Estimated by a model fitted to DFT

I41/a CaWO4(001) on C2221 BaNb2O6(010) / surrogate r²SCAN+rVV10 / ideal work of separation (W_sep) 0.64 J m-2
PbBrF(001) [P4/nmm]/Cu2CdGeSe4(001) [I-42m] junction / surrogate r²SCAN+rVV10 / ideal work of separation (W_sep) 0.35 J m-2
Fm-3m Pd(111) on Fd-3m LaRu2(111) / surrogate r²SCAN+rVV10 / ideal work of separation (W_sep) 3.63 J m-2
Pd(111)/Si-ended CoSi(111) interface / surrogate r²SCAN+rVV10 (remark: this method has passed no lab check, and failed one on pairs that react) / separation work 3.98 J m-2
ZrS3(001) [P21/m]/PbTiO3(100) [P4mm] junction / surrogate r²SCAN+rVV10 / ideal work of separation (W_sep) 0.4 J m-2
PtGe2(110) [Pnnm]/NbSe2(0001) [P63/mmc] junction / surrogate r²SCAN+rVV10 / ideal work of separation (W_sep) 0.6 J m-2
Nb(111) [Im-3m]/V5Si3(101) [I4/mcm] junction / surrogate r²SCAN+rVV10 / ideal work of separation (W_sep) 4.43 J m-2
PdSi(011) [Pnma]/ScSi(001) [Cmcm] junction / surrogate r²SCAN+rVV10 / ideal work of separation (W_sep) 2.15 J m-2
P42/mnm CoGa3(111) on P42/mnm IrO2(100) / surrogate r²SCAN+rVV10 / ideal work of separation (W_sep) 2.81 J m-2
CoGa(110) [Pm-3m]/TiAl(110) [P4/mmm] junction / surrogate r²SCAN+rVV10 / ideal work of separation (W_sep) 3.29 J m-2
Ca(111) [Fm-3m]/TaN(10-10) [P-62m] junction / surrogate r²SCAN+rVV10 / ideal work of separation (W_sep) 2.91 J m-2
Nd(0001) [P63/mmc]/NdCd(111) [Pm-3m] junction / surrogate r²SCAN+rVV10 / ideal work of separation (W_sep) 1.88 J m-2
NdGa2(0001) [P6/mmm]/Cs2SnCl6(111) [Fm-3m] junction / surrogate r²SCAN+rVV10 (remark: this method failed a lab check: work of separation) / ideal work of separation (W_sep) 1.79 J m-2
P-4m2 Ga2AsP(112) [zincblende (110)] on Pm-3m CsCl(110) / surrogate r²SCAN+rVV10 / ideal work of separation (W_sep) 0.3 J m-2
RbN3(001) [I4/mcm]/BaF2(110) [Fm-3m] junction / surrogate r²SCAN+rVV10 / ideal work of separation (W_sep) 0.47 J m-2
FeAs2(001) [Pnnm]/CaWO4(101) [I41/a] junction / surrogate r²SCAN+rVV10 / ideal work of separation (W_sep) 0.69 J m-2
YSi2(11-20) [P6/mmm]/PtGe(011) [Pnma] junction / surrogate r²SCAN+rVV10 / ideal work of separation (W_sep) 1.67 J m-2
MnSb(10-10) [P63/mmc]/NbSi2(10-10) [P6222] junction / surrogate r²SCAN+rVV10 / ideal work of separation (W_sep) 2.1 J m-2
P-3m1 Cs2PtC2(10-10) on P41212 SiO2(101) / surrogate r²SCAN+rVV10 / ideal work of separation (W_sep) 0.98 J m-2
R-3m KLaTe2(10-14) on Pnma YScO3(001) / surrogate r²SCAN+rVV10 / ideal work of separation (W_sep) 0.96 J m-2
LaNbO4(110) [C2/c]/BiTaO4(110) [Pnna] junction / surrogate r²SCAN+rVV10 / ideal work of separation (W_sep) 1.31 J m-2
NdRhO3(100) [Pnma]/Cu3VS4(110) [P-43m] junction / surrogate r²SCAN+rVV10 / ideal work of separation (W_sep) 1.37 J m-2
Fe(111) [Im-3m]/Bi2Se3(0001) [R-3m] junction / surrogate r²SCAN+rVV10 (remark: this method failed a lab check: work of separation) / ideal work of separation (W_sep) 1.72 J m-2
MnAl(201) [P4/mmm]/Bi2Te3(0001) [R-3m] junction / surrogate r²SCAN+rVV10 (remark: this method failed a lab check: work of separation) / ideal work of separation (W_sep) 1.2 J m-2
PdHg(101) [P4/mmm]/TbVO4(110) [I41/amd] junction / surrogate r²SCAN+rVV10 (remark: this method failed a lab check: work of separation) / ideal work of separation (W_sep) 0.77 J m-2
TiN(100) [Fm-3m]/BaHfN2(001) [P4/nmm] junction / surrogate r²SCAN+rVV10 (remark: this method failed a lab check: work of separation) / ideal work of separation (W_sep) 1.13 J m-2
FeNi3(111) [Pm-3m]/ZrB2(0001) [P6/mmm] junction / surrogate r²SCAN+rVV10 / ideal work of separation (W_sep) 5.04 J m-2
Pm-3m HoHg(110) on P-31m Ta2N(0001) / surrogate r²SCAN+rVV10 / ideal work of separation (W_sep) 3.37 J m-2
IrGe(101) [Pnma]/La2Si2O7(001) [P21/c] junction / surrogate r²SCAN+rVV10 (remark: this method failed a lab check: work of separation) / ideal work of separation (W_sep) 0.97 J m-2
Pa-3 ZnSe2(100) on Fm-3m LaP(100) / surrogate r²SCAN+rVV10 / ideal work of separation (W_sep) 1.58 J m-2
MoC(10-11) [P-6m2]/Si3N4(10-10) [P31c] junction / surrogate r²SCAN+rVV10 (remark: this method failed a lab check: work of separation) / ideal work of separation (W_sep) 2.72 J m-2
GaP(110) [F-43m]/Cu2ZnGeSe4(001) [I-42m] junction / surrogate r²SCAN+rVV10 / ideal work of separation (W_sep) 0.59 J m-2